Approximate values from a learned model (not calculations)

| Crystal | Symmetry | Theory | Modulus of rigidity [GPa] |
|---|---|---|---|
| La₂InTe₃ | P6̄2m, hexagonal | ML-DFT (r2SCAN) | 20.6 |